Estimates for ideal, clean interfaces

Calculations on cubic ThRh3(111) on hexagonal YCo5(0001) with estimated r2SCAN+rVV10 yield a work of separation (WoS) of 3.94 J m-2.